Estimated by a model fitted to DFT

- BaZnF4 (010) [Cmc21]/ZnAl2S4 (110) [Fd-3m]: surrogate r2SCAN+rVV10 work of separation 0.58 J/m^2
- TbAs (100) [Fm-3m]/YCuO2 (11-20) [P63/mmc]: surrogate r2SCAN+rVV10 (remark: this method failed a lab check: work of separation) work of separation 1.2 J/m^2
- Cu (100) [Fm-3m]/TlAgTe (100) [Pnma]: surrogate r2SCAN+rVV10 (remark: this method failed a lab check: work of separation) work of separation 1.35 J/m^2
- HfO2 (001) [P42/nmc]/InGaN2 (100) [Pmc21] [wurtzite (11-20)]: surrogate r2SCAN+rVV10 work of separation 1.78 J/m^2
- Pa (110) [I4/mmm]/B6As (01-12) [R-3m]: surrogate r2SCAN+rVV10 (remark: this method failed a lab check: work of separation) work of separation 3.7 J/m^2
- Pm-3m BaMoO3(111) on P4/mmm MnGa(001): surrogate r2SCAN+rVV10 work of separation 2.52 J/m^2
- Au (001)/ZnF2 (100): surrogate r2SCAN+rVV10 (remark: this method has passed no lab check, and failed one on pairs that react) work of separation 0.42 J/m^2
- Pt (111)/OsB2 (110): surrogate r2SCAN+rVV10 (remark: this method has passed no lab check, and failed one on pairs that react) work of separation 4.14 J/m^2
- CrB4 (100) [Pnnm]/RuAl (110) [Pm-3m]: surrogate r2SCAN+rVV10 work of separation 4.73 J/m^2
- ZnSnAs2 (110) [I-42d]/LaLuO3 (001) [Pnma]: surrogate r2SCAN+rVV10 work of separation 1.3 J/m^2
- Co2AlSi2 (0001) [P-3m1]/Zr2InN (0001) [P63/mmc]: surrogate r2SCAN+rVV10 work of separation 4.22 J/m^2
- NbSi2 (10-10) [P6222]/YAg (100) [Pm-3m]: surrogate r2SCAN+rVV10 work of separation 3.4 J/m^2
- P63/mmc MgMoN2(10-12) on Pbam PbZrO3(001): surrogate r2SCAN+rVV10 work of separation 2.06 J/m^2
- Ge (100) [Fd-3m]/Li2Te (111) [Fm-3m]: surrogate r2SCAN+rVV10 work of separation 0.53 J/m^2
- Pnma CoB(110) on Pnma SnS(100): surrogate r2SCAN+rVV10 (remark: this method failed a lab check: work of separation) work of separation 1.35 J/m^2
- Mo3Ge (110) [Pm-3n]/ZnTe (110) [F-43m]: surrogate r2SCAN+rVV10 (remark: this method failed a lab check: work of separation) work of separation 2.36 J/m^2